Approximate values from a learned model for known or invented materials (not simulated directly)

Crystal & Symmetry & Theory & Bulk modulus [GPa] \\
\hline
Y$_{8}$Zr$_{5}$Si$_{5}$As$_{4}$ & P4$_{2}$/m & ML-r2SCAN meta-GGA & 93 \\